Mg₂SiO₄ (Pnma), point defect Cl_O, Δμ at the growth limit of lowest defect ΔHf
functional: ML-r2SCAN with HSE06 band edges
remark: further charges may be stable
defect formation energy of the +1 charge state for EF at the valence band edge: -1.66 eV

cubic RbHgF₃ (100) on a rhombohedral ZnTiO₃ (101̄4) substrate
functional: ML-r2SCAN+rVV10
shortest interatomic distance across the interface: 1.94 Å

NpAsO₄ (P2₁/c)
functional: ML-r2SCAN+U
magnetisation μ0M: 0.459 T

Hg₃Te₂IBr (C2/m)
functional: ML-r2SCAN+rVV10
energy offset between the first and second valence bands: 0.050 eV